Properties predicted by machine learning

ML-DFT (r2SCAN) predicts that tetragonal NiPd2Pt (P4mm) has a ħω_p of 6.5 eV.
ML-DFT (r2SCAN) gives tetragonal HfPd5Ge (P4/mmm) a ħω_p of 2.9 eV.
ML-DFT (r2SCAN) gives WPd6Au (P4/mmm) a ħω_p of 3.4 eV.
ML-DFT (r2SCAN) gives rhombohedral Co9Ge (R32) a ħω_p of 4.7 eV.
ML-DFT (r2SCAN) predicts that monoclinic NiTi6S12 (C2/m) has a ħω_p of 1.6 eV.
ML-DFT (r2SCAN) predicts that orthorhombic Ga4Au3Sn (Immm) has a ħω_p of 6.7 eV.
ML-DFT (r2SCAN) predicts that ZrMnFeP2 (I-4m2) has a ħω_p of 3.6 eV.
ML-DFT (r2SCAN) gives Ru13Ir14 (Fm-3m) a ħω_p of 7.8 eV.